Machine-learning estimates for known or invented materials:

YZnAsO [P4/nmm], neutral Vac<sub>Zn</sub> center, at the Zn-rich extreme | ML-r2SCAN meta-GGA | net magnetic moment change Δμ 0.00 μB
Ag<sub>2</sub>ZnSiSe<sub>2</sub>S<sub>2</sub> [Fmm2] | ML-r2SCAN meta-GGA | e⁻ polaron binding energy 14 meV
Sr5NbN5 [Pbcm], (100) surface, from the bulk band edges | ML-r2SCAN meta-GGA | CBM depth below vacuum 0.51 eV
LiZn2AlSe4 [I-42m] | ML-HSE06 hybrid DFT | electronic polarizability 25.5 Å³ per formula unit